glassy indium-germanium-tellurium-selenium (4 at.% In, 21 at.% Ge, 61 at.% Te and 14 at.% Se)
functional: ML-r2SCAN+rVV10
remark: a learned potential made the glass
mass density (ρ): 5.30 g/cc

glassy Zr₂₂Si₁₅.₃O₃₉.₆N₂₃.₂
functional: ML-r2SCAN+rVV10
remark: a learned potential made the glass
mass density (ρ): 4.51 g/cc

amorphous B17Ag47Sb20Te16
functional: ML-r2SCAN+rVV10
remark: a learned potential made the glass
mass density (ρ): 7.44 g/cc

amorphous Ga34Si6Te60
functional: ML-r2SCAN+rVV10
remark: a learned potential made the glass
mass density (ρ): 5.16 g/cc

melt-quenched amorphous niobium-tantalum-hafnium (56 at.% Nb, 29 at.% Ta and 15 at.% Hf)
functional: ML-r2SCAN
remark: a learned potential made the glass
mass density (ρ): 11.37 g/cc

glassy Ta₁₉.₆Ti₁₃.₁O₅₁.₁N₁₆.₁
functional: ML-r2SCAN+rVV10
remark: a learned potential made the glass
mass density (ρ): 6.93 g/cc

melt-quenched amorphous zirconium-nickel (86 at.% Zr and 14 at.% Ni)
functional: ML-r2SCAN
remark: a learned potential made the glass
mass density (ρ): 6.76 g/cc

amorphous Sb7Te93
functional: ML-r2SCAN+rVV10
remark: a learned potential made the glass
mass density (ρ): 5.82 g/cc

glassy Al₃₉.₀₄Hf₀.₈O₆₀.₁₆
functional: ML-r2SCAN+rVV10
remark: a learned potential made the glass
mass density (ρ): 3.37 g/cc

amorphous Sn73B20Zn7 oxide
functional: ML-r2SCAN+rVV10
remark: a learned potential made the glass
mass density (ρ): 5.91 g/cc

melt-quenched amorphous molybdenum-tantalum-silicon (55 at.% Mo, 28 at.% Ta and 17 at.% Si)
functional: ML-r2SCAN
remark: a learned potential made the glass
mass density (ρ): 11.14 g/cc

glassy gallium-antimony-selenium (25 at.% Ga, 32 at.% Sb and 43 at.% Se)
functional: ML-r2SCAN+rVV10
remark: a learned potential made the glass
mass density (ρ): 5.29 g/cc